Machine-learning estimates, not calculations

crystal  symmetry  case  theory  remark  result
ordered Hf<sub>0.5</sub>Zr<sub>0.5</sub>O<sub>2</sub>  Pc  complex of Be replacing Zr and a missing Zr atom, an ordered alloy  ML-predicted hybrid DFT (HSE06)  shallow levels aren't counted  E(3-/4-) - E<sub>VBM</sub> 2.04 eV
β-gallia  -  complex of As replacing Ga and C replacing O  surrogate hybrid DFT (HSE06)  shallow levels aren't counted  E(2+/+) - E<sub>VBM</sub> 2.45 eV